ML estimates for known or invented materials:

When a MnP4IrPd2(001) slab in Pmma, no. 51 is calculated with an ML model of the study of adsorption in HSE06+D4 (starting from r²SCAN's structures), the H* adsorption energy ΔE_ads (hybrid DFT, HSE06+D4) is -0.5 eV.

We ran an ML model of the study of adsorption in HSE06 (starting from r²SCAN's structures) on the (011) surface of Rb2FePu3O12 in C2/m and found that its HSE06 ΔE_ads(H) is -1.7 eV.

When a Ni2VSn(011) slab in Cmcm, no. 63 is calculated with ML-RPBE, the H adsorption energy (RPBE) is -0.6 eV.

When a PtGeCa(110) slab in P2/m, no. 10 is calculated with ML-RPBE, the CO adsorption energy (RPBE) is -0.9 eV.

We ran ML-r2SCAN meta-GGA on the (112) surface of WMoGe4 in P4/mmm and found that its ΔE_F* (r2SCAN) is -1.2 eV.

When a Sr3FeC4(20-3) slab in C2/m, no. 12 is calculated with ML-RPBE, the C adsorption energy (RPBE) is 3.0 eV.

When a Cs2C3N6(2-1-14) slab in P31m, no. 157 is calculated with an ML model of the study of adsorption in HSE06+D4 (starting from r²SCAN's structures), the ΔE_ads(NH3) at the HSE06-D4 level is -0.9 eV.

When a Ba4InAs3Se(110) slab in Cmmm, no. 65 is calculated with an ML model of the study of adsorption in HSE06+D4 (starting from r²SCAN's structures), the H* adsorption energy ΔE_ads (hybrid DFT, HSE06+D4) is 0.2 eV.

We ran ML-RPBE on the (001) surface of tristrontium aluminate (Sr3Al2O6) in I4/mmm, no. 139 and found that its CO adsorption energy (RPBE) is -0.4 eV.

When a Ni2FeSn(110) slab in Fm-3m, no. 225 is calculated with ML-RPBE, the H adsorption energy (RPBE) is -0.5 eV.

We ran an ML model of the study of adsorption in HSE06 (starting from r²SCAN's structures) on a Tb2Hf5AlRu5(10-14) slab in R3, no. 146 and found that its HSE06 ΔE_ads(O) is -2.7 eV.

When a ZrHf2C2(103) slab in Immm, no. 71 is calculated with ML-r2SCAN meta-GGA, the ΔE_S* (r2SCAN) is -3.9 eV.

We ran ML-RPBE on a Ruddlesden–Popper Sr3Zr2O7(010) slab in Cmc21, no. 36 and found that its CH3 adsorption energy (RPBE) is 1.6 eV.

When the (0001) surface of Fe3In2 in R-3m is calculated with an ML model of the study of adsorption in HSE06+D4 (starting from r²SCAN's structures), the H* adsorption energy ΔE_ads (hybrid DFT, HSE06+D4) is -0.7 eV.

When a W8Si(0001) slab in R-3, no. 148 is calculated with ML-RPBE, the C adsorption energy (RPBE) is 1.1 eV.

We ran ML-RPBE on the (011) surface of TiPt3Sb5 in P1 and found that its OH adsorption energy (RPBE) is -0.5 eV.

We ran ML-RPBE on a CaZn3(100) slab in Pnma, no. 62 and found that its H adsorption energy (RPBE) is -0.1 eV.

We ran an ML model of the study of adsorption in HSE06+D4 (starting from r²SCAN's structures) on the (10-12) surface of elemental tantalum (Ta) in P63/mmc, no. 194 and found that its H* adsorption energy ΔE_ads (hybrid DFT, HSE06+D4) is -1.3 eV.

When a Mo9Te11(11-20) slab in P63/m, no. 176 is calculated with ML-RPBE, the N adsorption energy (RPBE) is 1.0 eV.

We ran ML-RPBE on a CuAg4(021) slab in C2/m, no. 12 and found that its CH3 adsorption energy (RPBE) is 1.3 eV.

We ran ML-RPBE on the (210) surface of NbIr2 in I41/amd and found that its H adsorption energy (RPBE) is -0.6 eV.

We ran an ML model of the study of adsorption in HSE06 (starting from r²SCAN's structures) on a Pt3Cu4Au(100) slab in I4/mmm, no. 139 and found that its HSE06 ΔE_ads(O) is 1.3 eV.

We ran ML-RPBE on the (201) surface of divanadium pentoxide (V2O5) in C2/m, no. 12 and found that its OH adsorption energy (RPBE) is 2.2 eV.

We ran an ML model of the study of adsorption in HSE06 (starting from r²SCAN's structures) on a Mg3Bi2RuO9(01-1) slab in P-1, no. 2 and found that its OH adsorption energy (HSE06) is 0.9 eV.